A fitted model's guesses for real and hypothetical materials.

Formula; Space group; Theory; E_form [eV per atom]
LuSc3O6; P1; ML-DFT-r2SCAN; -3.85
ZrAlZnCu3; P63/mmc; ML-DFT-r2SCAN; -0.27
Rh3InSn5; P6/mmm; ML-DFT-r2SCAN; -0.29
Nb2W3O14; R-3m; ML-DFT-HSE06; -2.30
Y8C3O2; C2/m; ML-DFT-r2SCAN; -1.26
Mn2AlSi2NiPt6; P-4m2; ML-DFT-r2SCAN; -0.73
CsLiCeCl6; P-31c; ML-r2SCAN+rVV10; -2.29
Y4B; Cmcm; ML-DFT-r2SCAN; -0.10
Ho2CF2; P-3m1; ML-rev-vdW-DF2; -2.66
Ba8Co3Zn; I4/mmm; ML-DFT-r2SCAN; 0.15
MgCdBe2S4; Pc; ML-DFT-r2SCAN; -1.18
La4ZnNi2; C2/m; ML-DFT-r2SCAN; -0.22